These calculated values have been blurred a little, so none is exact

1. polar orthorhombic HfO2, nearest-neighbor pair of substitutional tantalum on the hafnium sublattice and a Sr_Hf substitution: approximate HSE06 binding energy (attraction positive) for Sr_Hf(-2) + Ta_Hf(+1) → Sr_Hf–Ta_Hf(-1) 0.75 eV